{"formula": "Ba3SrTa2O9", "sg": "P-3m1", "xc": "ML-r²SCAN", "hole mass [m_e]": 2.6}
{"formula": "monoclinic Sr32PoSb8Te7N8", "sg": "P2/m", "xc": "ML-r2SCAN+rVV10", "predicted band gap [eV]": 0.2}
{"formula": "tetragonal Sn2SbO6", "sg": "P4_2/mnm", "xc": "ML-r²SCAN", "bulk modulus [GPa]": 194}
{"formula": "(121) orthorhombic ZnCa2N2 surface", "sg": "Ibam", "xc": "ML-r²SCAN", "ionization potential [eV]": 2.8}